Machine-learning estimates, not calculations

Fm-3m Co2MnSn(100) on P-3m1 CaCd2P2(10-11) / estimated r2SCAN+rVV10 (remark: this method failed a lab check: work of separation) / work of separation: 2.3 J/m2
P63/mmc Mg(0001)/Pm-3n Nb3Pt(111) / estimated r2SCAN+rVV10 / work of separation: 2.5 J/m2
F-43m CuI(110)/I-42d CuInSe2(110) / estimated r2SCAN+rVV10 / work of separation: 0.7 J/m2
Pm-3m TaIr3(100) on Pnma SrNbO3(010) / estimated r2SCAN+rVV10 / work of separation: 4 J/m2